Estimates for ideal, clean interfaces

compound  theory  remark  result
Cr(111) covered by YbPd(111)  estimated r²SCAN+rVV10  -  work of separation (WoS) 2.82 J m-2
F-43m BP(100) on Fm-3m Ar(111)  estimated r²SCAN+rVV10  -  work of separation (WoS) 0.11 J m-2
P-1 Nb2Se9(001) on Fdd2 Ba3P4(010)  estimated r²SCAN+rVV10  -  work of separation (WoS) 0.85 J m-2
Ba2OTe(001) covered by CsO(010)  estimated r²SCAN+rVV10  -  work of separation (WoS) 0.36 J m-2
NiCl2(0001) covered by tetragonal GeO2(110)  estimated r²SCAN+rVV10  -  work of separation (WoS) 0.25 J m-2
Ba2OTe(001) covered by CaSb2O6(10-12)  estimated r²SCAN+rVV10  -  work of separation (WoS) 1.13 J m-2
PrOBr(001) covered by YPt3(111)  estimated r²SCAN+rVV10  this method failed a lab check: work of separation  work of separation (WoS) 0.56 J m-2
I4/mcm V5Si3(110) on P42/mnm SnO2(110)  estimated r²SCAN+rVV10  this method failed a lab check: work of separation  work of separation (WoS) 2.89 J m-2
ZrS2(0001) covered by CuAl2(110)  estimated r²SCAN+rVV10  this method failed a lab check: work of separation  work of separation (WoS) 0.65 J m-2
Rh(111) on top of NaCl(110) (rock salt type)  estimated r²SCAN+rVV10  this method failed a lab check: a work of adhesion's change between two substrates  interfacial cleavage energy 0.61 J m-2
Fm-3m Co2MnSi(111) on Fm-3m Th(111)  estimated r²SCAN+rVV10  -  work of separation (WoS) 3.98 J m-2
CaSe(100) covered by InAs(100)  estimated r²SCAN+rVV10  -  work of separation (WoS) 0.78 J m-2
As2S3(010) covered by TmIn3(111)  estimated r²SCAN+rVV10  this method failed a lab check: work of separation  work of separation (WoS) 0.76 J m-2
Ba2Nb5O9(001) covered by TiGa3(001)  estimated r²SCAN+rVV10  -  work of separation (WoS) 1.64 J m-2
BaSnF6(01-12) covered by Bi2Ru2O7(110)  estimated r²SCAN+rVV10  this method failed a lab check: work of separation  work of separation (WoS) 0.96 J m-2
Ta(110) on top of NbSi2(0001) (C40 type)  estimated r²SCAN+rVV10  this method has passed no lab check, and failed one on pairs that react  interfacial cleavage energy 4.97 J m-2
CaF2(110) covered by ZnV2O6(001)  estimated r²SCAN+rVV10  -  work of separation (WoS) 0.4 J m-2
MoGe2(001) covered by ZrB2(0001)  estimated r²SCAN+rVV10  -  work of separation (WoS) 4 J m-2
SiO2(101) [P4_12_12] covered by NbSi2(0001)  estimated r²SCAN+rVV10  this method failed a lab check: work of separation  work of separation (WoS) 2.23 J m-2
Pm-3m TbHg(100) on P63/mmc YSF(10-10)  estimated r²SCAN+rVV10  this method failed a lab check: work of separation  work of separation (WoS) 1.43 J m-2
BaPbO3(121) covered by LiZn(110)  estimated r²SCAN+rVV10  this method failed a lab check: work of separation  work of separation (WoS) 3.4 J m-2
ZnGa2S4(100) covered by Fe(100)  estimated r²SCAN+rVV10  this method failed a lab check: work of separation  work of separation (WoS) 1.39 J m-2
WO3(001) covered by ThTe(110)  estimated r²SCAN+rVV10  this method failed a lab check: work of separation  work of separation (WoS) 2.38 J m-2
GeS(100) covered by TaC(100)  estimated r²SCAN+rVV10  this method failed a lab check: work of separation  work of separation (WoS) 0.78 J m-2
Fm-3m PtIn2(110) on C2/m TaTe2(20-1)  estimated r²SCAN+rVV10  -  work of separation (WoS) 0.79 J m-2
Ge(110) covered by cubic HfO2(110)  estimated r²SCAN+rVV10  -  work of separation (WoS) 1.17 J m-2
Al(111) on Si-ended W5Si3(110) (W5Si3 structure)  estimated r²SCAN+rVV10  this method has passed no lab check, and failed one on pairs that react  interfacial cleavage energy 2.13 J m-2
BaS3(001) covered by HgCdTe2(100) [zincblende (110)]  estimated r²SCAN+rVV10  -  work of separation (WoS) 0.37 J m-2
BaMg2Bi2(10-11) covered by CdO(100)  estimated r²SCAN+rVV10  -  work of separation (WoS) 0.92 J m-2
P4/mmm FePt(101) on F-43m AlAs(111)A  estimated r²SCAN+rVV10  this method failed a lab check: work of separation  work of separation (WoS) 1.85 J m-2
Zn2PN3(100) covered by RuGa2(010)  estimated r²SCAN+rVV10  -  work of separation (WoS) 1.65 J m-2
W(110) on top of Si-terminated W5Si3(110) (W5Si3 type)  estimated r²SCAN+rVV10  this method has passed no lab check, and failed one on pairs that react  interfacial cleavage energy 4.23 J m-2